Estimates for ideal, clean interfaces

- orthorhombic LaRh(001) covered by cubic TaN(100): ML-predicted r2SCAN+rVV10 W_sep 1.8 J/m2
- NiAl(110)/WO3(010) (monoclinic tungsten trioxide type) interface: ML-predicted r2SCAN+rVV10 (remark: this method failed a lab check: a work of adhesion's change between two substrates) W_sep 1.3 J/m2